Learned estimates of DFT results for materials that may not exist (not first-principles results)

When LaPuZn$_{2}$As$_{2}$O$_{2}$ (No. 2) is calculated with ML-r2SCAN meta-GGA, the r2SCAN electronic dielectric constant is 10.5.
When the FeB$_{4}$/Si (001) interface is calculated with ML-r2SCAN meta-GGA, the interfacial energy γ is 1.52 J/m2.
When cubic InP (110) deposited on cubic LaMg$_{3}$ (110) is calculated with ML-r2SCAN+rVV10 (remark: this method failed a lab check), the work per unit area to separate the interface into two free surfaces is 1.96 J/m2.
We ran ML-r2SCAN meta-GGA on largely disordered Lu$_{3}$Pd deposited on a-HfO$_{2}$ (remark: a learned potential made the glass; this method failed a lab check) and found that its eWF is 3.35 eV.